AlInPt₄Sc₂ (space group P3̄m1) by ML-DFT (r2SCAN) → hydrostatic bulk modulus 153 GPa
BaPd2GaSc (space group P4/nmm) by ML-DFT (r2SCAN) → hydrostatic bulk modulus 62 GPa
AgAuSr (space group C2/m) by ML-DFT (r2SCAN) → hydrostatic bulk modulus 52 GPa
AlGa₃Ti₈W₆ (space group Pmna) by ML-DFT (r2SCAN) → hydrostatic bulk modulus 175 GPa
Au₇HfSc₂ (space group C2) by ML-DFT (r2SCAN) → hydrostatic bulk modulus 140 GPa
C₁₀H₁₉BrO₆ (space group P1) by ML-r2SCAN+rVV10 → hydrostatic bulk modulus 13 GPa
CaNb2CuNiAs4Pd (space group P4/mmm) by ML-DFT (r2SCAN) → hydrostatic bulk modulus 109 GPa
Al₃B₄Nb₂Pu₄Ta₃ (space group R3̄m) by ML-DFT (r2SCAN) → hydrostatic bulk modulus 126 GPa
Ag₂F₂O₆Se₂Tc (space group Cmce) by ML-DFT (r2SCAN) → hydrostatic bulk modulus 44 GPa
CuMgRh₂ (space group P4/mmm) by ML-DFT (r2SCAN) → hydrostatic bulk modulus 162 GPa
NbOF3 (space group P42/mnm) by ML-r2SCAN+rVV10 → hydrostatic bulk modulus 46 GPa
Na5Al5Si9Ge6O40 (space group P21) by ML-DFT (r2SCAN) → hydrostatic bulk modulus 81 GPa